The ML-estimated highest phonon frequency exhibited by lead zinc tungstate is 24.7 THz.
The ML-estimated highest phonon frequency exhibited by AlSeO₃F (P2₁/c, #14) is 28.3 THz.
The ML-estimated highest phonon frequency exhibited by SrMnCr2Se5 is 8.06 THz.
The ML-estimated highest phonon frequency exhibited by Sr₂Si₅AgMo is 11.8 THz.
The ML-estimated highest phonon frequency exhibited by PtZrGd is 5.49 THz.